At the ML-r²SCAN level, ordered PbZr$_{0.75}$Ti$_{0.25}$O$_3$ [Cm] shows a mass-specific isochoric heat capacity at 298 K of 0.305 kJ/(kg K).
At the ML-r²SCAN level, Mg2SeS [P3m1] shows a mass-specific isochoric heat capacity at 298 K of 0.562 kJ/(kg K).
At the ML-r²SCAN level, Be3Cd3Ge2Se2O6 [P21] shows a mass-specific isochoric heat capacity at 298 K of 0.400 kJ/(kg K).
At the ML-r²SCAN level, Mg3Ta3Al5ZnRu8 [I4/m] shows a mass-specific isochoric heat capacity at 298 K of 0.274 kJ/(kg K).
At the ML-r²SCAN level, ordered Ba$_{0.5}$Ca$_{0.5}$MgF$_4$ [I$\bar{4}$] shows a mass-specific isochoric heat capacity at 298 K of 0.688 kJ/(kg K).
According to ML-r2SCAN+rVV10, TiC2O4 [C2/c] has a mass-specific isochoric heat capacity at 298 K of 0.782 kJ/(kg K).
According to ML-r2SCAN+rVV10, YCuSe$_2$ [P2$_1$/c] has a mass-specific isochoric heat capacity at 298 K of 0.307 kJ/(kg K).
At the ML-r²SCAN level, FrUO3F [Imma] shows a mass-specific isochoric heat capacity at 298 K of 0.245 kJ/(kg K).
According to ML-r²SCAN, Sc$_2$S$_3$ (discandium trisulfide) [R$\bar{3}$] has a mass-specific isochoric heat capacity at 298 K of 0.604 kJ/(kg K).
According to ML-r2SCAN+rVV10, YCeTe$_2$Se [R3m] has a mass-specific isochoric heat capacity at 298 K of 0.217 kJ/(kg K).
At the ML-r²SCAN level, NdAl3(BS3)4 [C2/c] shows a mass-specific isochoric heat capacity at 298 K of 0.603 kJ/(kg K).
According to ML-r²SCAN, RbSb$_5$Se$_8$ [C2/m] has a mass-specific isochoric heat capacity at 298 K of 0.256 kJ/(kg K).